Rough figures, taken from calculations and perturbed at random

Q: What does approximate r2SCAN give for Sn in interstitial configuration, q = 0 in Al2O3 [C2/m] (θ-phase)?
A: The migration enthalpy (along [0 1 0]) is 0.28 eV.

Task: estimate the approximate HSE06 result for a nearest-neighbor pair of interstitial N and Sn substituting for Hf in monoclinic HfO2 [P21/c] (remark: N_i(-3) can rearrange into a lower defect; the host may rearrange around N_i(-3); N_i can rearrange into a lower defect).
Answer: binding energy (positive if they attract) (Sn_Hf(0) + N_i(-3) → Sn_Hf–N_i(-3)) 0.04 eV

Task: estimate the approximate HSE06 result for a complex of the Mg_Ga substitutional defect and N on the O sublattice at nearest-neighbour separation in β-Ga2O3.
Answer: binding energy (positive if they attract) (Mg_Ga(-1) + N_O(+1) → Mg_Ga–N_O(0)) 0.04 eV

Q: What does approximate HSE06 give for the C_N-S_N complex in wurtzite GaN [P63mc]?
A: The location of ε(+1/0) above the valence band edge is 0.85 eV.

Q: What does approximate HSE06 give for the Sc-on-Zr substitution adjacent to the La-on-Zr substitution in m-ZrO2 (remark: the host may rearrange around La_Zr–Sc_Zr(0))?
A: The neutral complex dissociation energy is 1.5 eV.

Q: What does approximate HSE06 give for the 1NN complex of a single B atom replacing Si with a single Cu interstitial in α-quartz SiO2 (remark: the host may rearrange around B_Si–Cu_i(-2))?
A: The 0/-2 level, VBM-referenced is 6.07 eV.

Q: What does approximate HSE06 give for a nearest-neighbor pair of an O_i interstitial and Al on the Si site in 4H-SiC?
A: The reaction energy gain for Al_Si(-1) + O_i(0) → Al_Si–O_i(-1) is 0.5 eV.